Estimated by a model fitted to DFT

Formula, Space group, System, Functional, Remark, Result
2H-WS2, P63/mmc, Re on W's site next to a vacancy of W, estimated HSE06 hybrid DFT, -, E_bind for Re_{W}[0] + V_{W}[-2] -> (Re_{W}–V_{W})[-2] (isolated defects minus complex) 1.27 eV
diamond cubic Si, "Fd-3m, cubic", N on a lattice site paired with Ag on a lattice site, ML-HSE06 hybrid DFT, -, E_bind for neutral pair from neutral constituents (isolated defects minus complex) 1.88 eV
4H-SiC, -, Mg replacing C paired with Ga replacing Si, ML-predicted HSE06 hybrid DFT, shallow levels aren't counted, charge-state transition level (-2/-3) referenced to the VBM 3.02 eV
HfO2, Pca21, "Zr on Hf's site next to interstitial vanadium (V, which isn't a vacancy)", surrogate HSE06 hybrid DFT, shallow levels aren't counted, charge-state transition level (+2/+1) referenced to the VBM 3.26 eV
monoclinic ZrHfO4, "Pc, monoclinic", "Ti replacing Hf paired with Ta replacing Hf, alloy with ordered site occupancy", ML-HSE06 hybrid DFT, -, E_bind for Ta_{Hf}[-1] + Ti_{Hf}[-1] -> (Ta_{Hf}–Ti_{Hf})[-2] (isolated defects minus complex) 0.09 eV
WC-type TaN, -, F–vacancy pair moving on the Ta sublattice, surrogate r2SCAN meta-GGA, -, migration barrier 3.92 eV
hexagonal La2O3, P-3m1, interstitial H next to interstitial N, ML-HSE06 hybrid DFT, shallow levels aren't counted, charge-state transition level (+2/0) referenced to the VBM 2.25 eV
cubic Sc2O3, -, O vacancy paired with Mg replacing Sc, estimated HSE06 hybrid DFT, -, E_bind for Mg_{Sc}[-1] + V_{O}[+1] -> (Mg_{Sc}–V_{O})[0] (isolated defects minus complex) 0.46 eV
2H-MoS2, "P6_3/mmc, hexagonal", interstitial N paired with Fe replacing Mo, surrogate HSE06 hybrid DFT, -, E_bind for Fe_{Mo}[0] + N_{i}[-1] -> (Fe_{Mo}–N_{i})[-1] (isolated defects minus complex) 0.19 eV
zinc-blende GaAs, -, "C–vacancy pair moving on the As sublattice, charge state 0", ML-estimated HSE06 hybrid DFT, -, migration barrier 2.62 eV
rhombohedral AlLaO3, "R-3c, rhombohedral", Al vacancy paired with Ni replacing Al, estimated HSE06 hybrid DFT, shallow levels aren't counted, charge-state transition level (0/-2) referenced to the VBM 1.14 eV
monoclinic ZrO2, -, "Zn diffusing interstitially, charge state +2", ML-estimated r2SCAN meta-GGA, -, migration barrier 2.16 eV
α-quartz SiO2, "P3_221, trigonal", Be replacing Si paired with Al replacing Si, ML-estimated HSE06 hybrid DFT, -, E_bind for neutral pair from neutral constituents (isolated defects minus complex) 1.42 eV
wurtzite AlN, -, interstitial H paired with Cl replacing N, surrogate HSE06 hybrid DFT, -, E_bind for Cl_{N}[0] + H_{i}[-1] -> (Cl_{N}–H_{i})[-1] (isolated defects minus complex) 0.52 eV
wurtzite GaN, P63mc, Ag on Ga's site next to interstitial N, ML-predicted HSE06 hybrid DFT, -, E_bind for Ag_{Ga}[-2] + N_{i}[+1] -> (Ag_{Ga}–N_{i})[-1] (isolated defects minus complex) 1.77 eV
GeO2, P42/mnm, "C migration by the vacancy mechanism, rutile, on O's site, paired with a vacancy of O, charge -2", ML-predicted r2SCAN meta-GGA, -, migration barrier 3.6 eV